Formula  Space group  Theory  G-modulus [GPa]
Zn3Fe2SiS8  P-4  ML-DFT (r2SCAN)  26.3
TiV6Zn6  P6/mmm  ML-DFT (r2SCAN)  72
LaCeZnSnN  P1  ML-r2SCAN+rVV10  38.0
La8Sb5Te  I-4  ML-r2SCAN+rVV10  29.4
PH7ClF3  P1  ML-r2SCAN+rVV10  4.25
MnFe2NiPd4  P4/mmm  ML-DFT (PBEsol)  78
TaSi2In  P4122  ML-DFT (r2SCAN)  80
NaY5Ti11SiO32  P-1  ML-r2SCAN+U  62